ML-DFT (r2SCAN) gives the interface between Zr3Pt and ZrO2 (remark: a learned potential made the glass; this method failed a lab check) an effective work function of 3.68 eV.
ML-r2SCAN with HSE06 band edges predicts that substitutional N on the O site in K2VO2(NbO4) (#2) (remark: further charges may be stable) has an E(+/0) - E_VBM of 1.51 eV.
ML-DFT (r2SCAN) predicts that the interface between SbY and ZrO2 (remark: a learned potential made the glass) has a rigid work of separation of 2.05 J m⁻².
ML-r2SCAN+rVV10 predicts that an Ir(111) coating on VN(001) (remark: this method failed a lab check) has an interfacial work of separation of 2.59 J m⁻².
ML-r2SCAN+rVV10 gives BaNaAuS2 (#67) an effective mass of holes of 0.70 mₑ.
ML-DFT (r2SCAN) gives Li2CaHfF8 (#82) an electronic dielectric constant of 2.23.
ML-DFT (r2SCAN) predicts that the (11-20) La3Ni2In3 surface (#189) has an E_surf of 0.91 J m⁻².
ML-r2SCAN+rVV10 gives amorphous B42Sn34Zn24 oxide (remark: a learned potential made the glass) a material density of 4.78 g cm⁻³.